# Values estimated by a neural network for materials that may not exist (not first-principles results)

SiO2-La2O3-Ta2O5 glass (molar ratio 90.7:6.6:2.7); ML-r2SCAN meta-GGA (remark: a learned potential made the glass); formation energy -3.01 eV/atom
PdAs2 contact on SiGe (110); ML-r2SCAN with HSE06 band edges (remark: this method failed a lab check); electron barrier 0.75 eV
W3Mn/a-Al2O3; ML-r2SCAN meta-GGA (remark: a learned potential made the glass; this method failed a lab check); effective work function 4.06 eV
tetragonal Li7SbSe2 (No. 139); ML-r2SCAN meta-GGA; formation energy -1.09 eV per atom